{"formula": "Sn/ZrO₂ stack, with 4.5 O/nm² at the interface", "xc": "ML-r2SCAN meta-GGA", "remark": "a learned potential made the glass", "unrelaxed work of separation [J m-2]": 2.5}